The numbers that follow are not calculations or measurements: all are machine-learned estimates of what the specified method would give. Some random noise has been added.

We consider Zn substituting for Si at the plane of contact between CaPb3 and Si(100) (remark: an idealized interface), for which the ML-predicted DFT (r2SCAN) segregation energy (dopant energy at the best interface site minus that inside the semiconductor) is about -1.6 eV.
The ML-predicted hybrid DFT (HSE06) data give the binding energy (positive means attraction) for neutral pair from neutral constituents for Si on Ti's site next to Y on Ti's site in rutile TiO2 (P42/mnm) as about 0.7 eV.
The ML-predicted DFT (r2SCAN) number for the minimum segregation energy (interface minus semiconductor interior, at the most favourable site) of In on the Ge sublattice at the junction of LaGe and Ge(100) (remark: an idealized interface) is -1.28 eV.
ML-predicted hybrid DFT (HSE06) complex binding energy (neutral defects, energy released on pairing) for a vacancy of N next to Ca on Si's site in beta-Si3N4 (P63/m): about 5.7 eV.
